Rough figures, taken from calculations and perturbed at random

| Crystal | Symmetry | System | Functional | Remark | Binding energy when E_F lies at the conduction band's bottom [eV] |
|---|---|---|---|---|---|
| monoclinic HfO2 | P21/c | complex of the N interstitial and a single Sn atom replacing Hf at nearest-neighbour separation | approximate HSE06 | N_i(-3) can rearrange into a lower defect; the host may rearrange around N_i(-3); N_i can rearrange into a lower defect | -2.05 |